Na<sub>5</sub>SbO<sub>4</sub>Br<sub>2</sub> (I4/m) by ML-r²SCAN+SOC => valence spin splitting 0.00 meV
Sc<sub>3</sub>USnO<sub>10</sub> (Pc) by ML-r²SCAN+SOC => valence spin splitting 9.86 meV